Estimated by a model fitted to DFT

According to ML-estimated HSE, the sodium–hydrogen complex (Na_Si–H_i) in low quartz (silica) (remark: shallow levels aren't counted) has an E_c − ε(0/-1) of 5.38 eV.
At the ML-estimated HSE level, the arsenic–bromine complex (As_Ge–Br_Ge) in diamond-cubic germanium (remark: shallow levels aren't counted) shows an E_c − ε(+2/+1) of 0.4 eV.
According to ML-HSE, Sc on Si's site next to a vacancy of N in β-Si3N4 (P63/m) (remark: shallow levels aren't counted) has an E_c − ε(+2/0) of 4.72 eV.
According to ML-HSE, the chlorine–titanium complex (Cl_O–Ti_Ge) in α-quartz germanium dioxide (remark: shallow levels aren't counted) has an E_c − ε(+1/0) of 0.35 eV.
According to estimated HSE, the nitrogen–sulfur complex (N_C–S_Si) in 4H-silicon carbide (remark: shallow levels aren't counted) has an E_c − ε(+1/0) of 0.22 eV.
According to estimated HSE, Mg on Al's site next to Ti on Al's site in θ-Al2O3 (C2/m) (remark: shallow levels aren't counted) has an E_c − ε(+1/0) of 6.44 eV.
At the estimated HSE level, the niobium–sulfur complex (Nb_Ga–S_O) in monoclinic gallium oxide (remark: shallow levels aren't counted) shows an E_c − ε(+1/0) of 0.73 eV.
According to estimated HSE, Hf on Ga's site next to Mo on Ga's site in wurtzite GaN (P63mc) (remark: shallow levels aren't counted) has an E_c − ε(+4/+3) of 2.9 eV.
At the ML-predicted HSE level, the gallium–iron complex (Ga_Zr–Fe_i) in monoclinic zirconia (remark: shallow levels aren't counted) shows an E_c − ε(+1/0) of 2.58 eV.
At the ML-HSE level, the cadmium–zirconium complex (Cd_Hf–Zr_Hf) in monoclinic hafnium oxide (remark: shallow levels aren't counted) shows an E_c − ε(+1/0) of 5.32 eV.
According to estimated HSE, the magnesium–tungsten complex (Mg_B–W_B) in c-boron nitride (remark: shallow levels aren't counted) has an E_c − ε(+1/0) of 2.61 eV.
According to surrogate HSE, a defect pair of a substitutional tellurium impurity at the antimony site and interstitial vanadium in zinc-blende gallium antimonide (remark: shallow levels aren't counted) has an E_c − ε(+2/+1) of 0.4 eV.
According to ML-HSE, the carbon–germanium complex (C_O–Ge_Zr) in HZO (Pc) (an ordered alloy) (remark: shallow levels aren't counted) has an E_c − ε(-2/-3) of 0.18 eV.
According to estimated HSE, the calcium–zinc complex (Ca_Y–Zn_Y) in cubic yttrium oxide (Ia-3) (remark: shallow levels aren't counted) has an E_c − ε(0/-1) of 4.37 eV.
According to surrogate HSE, the carbon–sodium complex (C_O–Na_Sn) in α-tin monoxide (remark: shallow levels aren't counted) has an E_c − ε(+4/+3) of 0.26 eV.
At the ML-predicted HSE level, Be on Mg's site next to interstitial H in MgO (Fm-3m) (remark: shallow levels aren't counted) shows an E_c − ε(+1/-1) of 1.89 eV.
According to estimated HSE, the carbon–nitrogen complex (C_N–N_i) in 2H-aluminum nitride (remark: shallow levels aren't counted) has an E_c − ε(-1/-2) of 1.86 eV.
According to estimated HSE, O on Zn's site next to Zr on Ga's site in InGaZnO4 (P2/m) (an ordered alloy) (remark: shallow levels aren't counted) has an E_c − ε(+1/0) of 0.57 eV.
According to ML-predicted HSE, the iron–titanium complex (Fe_Ga–Ti_Ga) in zinc-blende gallium arsenide (F-43m) (remark: shallow levels aren't counted) has an E_c − ε(+1/0) of 1.16 eV.
According to estimated HSE, the indium–iron complex (In_Be–Fe_i) in wurtzite beryllium oxide (remark: shallow levels aren't counted) has an E_c − ε(-2/-3) of 0.65 eV.
At the estimated HSE level, the arsenic–copper complex (As_Zn–Cu_Zn) in wurtzite zinc oxide (remark: shallow levels aren't counted) shows an E_c − ε(+2/+1) of 1.05 eV.
At the surrogate HSE level, the bismuth–cobalt complex (Bi_Si–Co_i) in diamond cubic silicon (Fd-3m) (remark: shallow levels aren't counted) shows an E_c − ε(+1/0) of 0.31 eV.